Neural-network predictions for known or invented materials (not simulated directly).

Compound	Space group	System	Method	Remark	Result
Co(0001) on YTaO4(010) (M′-fergusonite structure)	-	-	ML-r²SCAN+rVV10	this method failed a lab check	work of separation (WoS) 0.8 J/m^2
GaAs₁₋ₓSbₓ (x = 0.3125)/CdTe heterostructure, (110) orientation, at the in-plane lattice constant of GaAs	-	-	ML-HSE06+SOC	this method failed a lab check	barrier height for holes going from the first layer to the second layer -0.1 eV
RbNaPoSe₄	Cm	-	ML-r²SCAN+rVV10	-	effective mass of electrons 0.4 m_0
Sr₂Ge₂Si	Fmmm	(131) surface plane	ML-r2SCAN	-	electron work function 3.3 eV
FrK₂Y₉F₃₀	I4₁md	-	ML-r2SCAN	-	elastic shear modulus 37 GPa
InAs(110)–MoNi₄ interface	-	-	ML-r²SCAN with HSE06 band edges	this method failed a lab check	Schottky barrier height for electrons -0.5 eV
Mg₃SiO	R3̄m	(112̄0) surface plane	ML-r2SCAN	-	valence band maximum below the vacuum level 2.9 eV
PtZrSe4	Cmmm	(010) surface	an ML model of the study of adsorption in HSE06 (starting from r²SCAN's structures)	-	E_ad of H using HSE06 0.8 eV
Ga3AlN4	Cm	-	ML-B3LYP	without LO-TO splitting	highest phonon wavenumber at q = 0 (without LO–TO splitting) 723 1/cm
Mo₃Ir₂Si₄	P6̄	-	ML-PBEsol	-	predicted E_gap 0.0 eV
NbRh₃(100) (Pm3̄m)/YH₂(110) (Fm3̄m) interface	-	-	ML-r²SCAN+rVV10	this method failed a lab check	work of interfacial separation 2.8 J/m^2
CuSc₂TeO₆	Imm2	-	ML-r²SCAN+rVV10	-	incompressibility 128 GPa
interface between Pt₃Sn(111) and Li-terminated γ-LiAlO2-structured LiAlO₂(101)	-	-	ML-r²SCAN+rVV10 with HSE06 band edges	-	Schottky barrier height for electrons 3.3 eV
TaTc₄NiRh₄CN₃	C2	-	ML-PBEsol	-	elastic shear modulus 148 GPa
AgCuIn₂S₄	I4̄2m	thallium substituting for silver	ML-HSE06	further charges may be stable	(+/0) CTL above the VBM 1.0 eV
FrRb₂PtO₄	Immm	carbon substituting for oxygen	ML-r²SCAN with HSE06 band edges	further charges may be stable	(0/−) CTL above the VBM 2.1 eV
GaAs/Al₀.₆₈₇₅Ga₀.₃₁₂₅As₀.₅₆₂₅P₀.₄₃₇₅ heterostructure, (001) orientation, at the in-plane lattice constant of InP	-	-	ML-HSE06+SOC	this method failed a lab check	barrier height for electrons going from the first layer to the second layer 0.3 eV
PtTe/1L-PdS₂ contact	-	-	ML-r²SCAN+rVV10 with HSE06 band edges	this method failed a lab check	Schottky barrier height for electrons 0.8 eV
Y2SbTe2	Ibam	-	ML-r2SCAN	-	predicted E_gap 0.0 eV
Sr6Pd3PtO12	P-1	(10-1) surface	ML-r2SCAN	-	valence band maximum below the vacuum level 2.9 eV
Ca₄SiO₂	I4/mmm	(001) surface plane	ML-r2SCAN	-	specific surface energy 0.7 J/m^2
AgGaGeO₄	R3c	neutral oxygen vacancy defect, O-rich regime	ML-r2SCAN	-	energy of formation 3.3 eV
Zn3MgS4	Pmn21	temperature: 300	ML-r2SCAN	-	isotopically pure average lattice thermal conductivity at 300 K (r2SCAN, BTE) 18 W m-1 K-1
Cs₄LaCu₂BiP₈	P1̄	-	ML-r2SCAN	-	static dielectric constant ε_0 12
ThPdO4	I41/amd	(100) surface	ML-r2SCAN	-	specific surface energy 0.9 J/m^2
AgGaS2	I-42d	-	ML-r²SCANh	-	static dielectric constant ε_0 9
HgY2Se4	Fd-3m	(111) surface	ML-r²SCAN+rVV10	-	specific surface energy 0.7 J/m^2
RhTe₂/1L-WS₂ contact	-	-	ML-r²SCAN+rVV10	-	energy per unit area to separate the interface into unrelaxed slabs 0.3 J/m^2
AgCr₂F₇	P1̄	-	ML-r2SCAN	-	incompressibility 58 GPa
ZnO(0001̄)–CuS interface	-	-	ML-r²SCAN with HSE06 band edges	this method failed a lab check	Schottky barrier height for electrons 1.3 eV
CaP₄O₁₁	P2₁/c	(100) surface plane	ML-r²SCAN+U	-	valence band maximum below the vacuum level 8.4 eV
La₃Pu₂Sn₃S₁₁	Pnma	(210) surface plane	ML-r²SCAN+rVV10	-	specific surface energy 0.7 J/m^2